Estimates for ideal, clean interfaces

Calculations on cubic ThN(100) on monoclinic Lu2Si2O7(110) with ML-predicted r²SCAN+rVV10 (remark: this method failed a lab check: work of separation) yield an interfacial work of separation of 1.3 J/m².

Calculations on P-3m1 Cs2PtC2(10-10) on Pnma NdRhO3(001) with ML-predicted r²SCAN+rVV10 yield an interfacial work of separation of 0.7 J/m².

With ML-predicted r²SCAN+rVV10, we obtain for Pm-3m VIr3(110) on Pm-3m SrMg(100) an interfacial work of separation of 3.6 J/m².

Calculations on Fm-3m Pd(111) on P42/mnm MnF2(100) with ML-predicted r²SCAN+rVV10 (remark: this method failed a lab check: work of separation) yield an interfacial work of separation of 0.6 J/m².